# Predictions of a model fitted to DFT for real and hypothetical materials (not first-principles results)

Within ML-DFT-r2SCAN, Ga₁₀Si₄Ge₆Ru₁₅ (space group Immm) is found to have a compression modulus of 210 GPa.
Y₂Mg₁₅Ir₂ (space group R3̄m) was studied in ML-DFT-r2SCAN, where its compression modulus equals 53 GPa.
Within ML-DFT-r2SCAN, RuRhPd₂ (space group R3m) is found to have a compression modulus of 237 GPa.
NdCrOSe₂ (space group C2/m) was studied in ML-DFT-r2SCAN, where its compression modulus equals 101 GPa.
CaMoO₄ (space group I4₁/a) was studied in ML-r2SCAN+U, where its compression modulus equals 87 GPa.
Within ML-r2SCAN+rVV10, Ti5GaSn3 (space group P63/mcm) is found to have a compression modulus of 123 GPa.
Within ML-DFT-r2SCAN, Mg₁₀Ta₆Si₂₀Ni₅Ir₉ (space group P4̄m2) is found to have a compression modulus of 167 GPa.
YSiBrF4 (space group P21/m) was studied in ML-DFT-r2SCAN, where its compression modulus equals 22.0 GPa.
Within ML-r2SCAN+rVV10, In₂AsTe (space group I4₁/amd) is found to have a compression modulus of 62 GPa.
NpAm₂O₆ (space group P3̄m1) was studied in ML-DFT-PBEsol, where its compression modulus equals 196 GPa.
CuGa₂Se₄ (space group P3̄m1) was studied in ML-DFT-r2SCAN, where its compression modulus equals 31.3 GPa.
Mg₃AsN (space group Pm3̄m) was studied in ML-DFT-r2SCAN, where its compression modulus equals 96 GPa.
Within ML-DFT-r2SCAN, LaNiTeO6 (space group C2) is found to have a compression modulus of 140 GPa.
Within ML-r2SCAN+U, NiV(SO₄)₂ (space group R3̄) is found to have a compression modulus of 87 GPa.
Within ML-DFT-r2SCAN, Sr3Rh2Ag3 (space group Cmcm) is found to have a compression modulus of 52 GPa.
Within ML-DFT-r2SCAN, Ta6Ti3MnAl7Ga2 (space group P4/mmm) is found to have a compression modulus of 150 GPa.
Sr₆SnPbO₈ (space group P1̄) was studied in ML-r2SCAN+U, where its compression modulus equals 79 GPa.
ScGa₄Zn₈ (space group I4/mmm) was studied in ML-DFT-r2SCAN, where its compression modulus equals 89 GPa.
Within ML-DFT-r2SCAN, Rh₂Au₃ (space group P6₃/mmc) is found to have a compression modulus of 183 GPa.
Ti₃Nb₉V₄Co₂W₆ (space group P4/mmm) was studied in ML-DFT-r2SCAN, where its compression modulus equals 197 GPa.
Within ML-r2SCAN+rVV10, SiSnS4 (space group P63mc) is found to have a compression modulus of 39.3 GPa.
Within ML-DFT-r2SCAN, Sr₁₂Ga₆Sn (space group P4mm) is found to have a compression modulus of 23.6 GPa.
CaLa₂PdSn₃Ge₂ (space group Amm2) was studied in ML-DFT-r2SCAN, where its compression modulus equals 64 GPa.
UCo₆Sn₆ (space group P6/mmm) was studied in ML-DFT-r2SCAN, where its compression modulus equals 118 GPa.